| crystal | space group | functional | remark | result |
|---|---|---|---|---|
| TlHg3Cd3PtAs3Se12 | P1 | ML-r2SCAN+rVV10 | - | bulk modulus B_0 29.5 GPa |
| Cmcm YGe3(001) on P-421m BaSe3(100), fit 2 | - | ML-r2SCAN+rVV10 | this method failed a lab check | ideal work of separation 1.28 J/m2 |
| Sc2HfPt3SnSb2 | I-4m2 | ML-HSE06 | - | high-frequency dielectric constant 15.0 |
| tetragonal Rb₃PtH₅ | P4/mbm | ML-r2SCAN | - | hole effective mass 1.27 mₑ |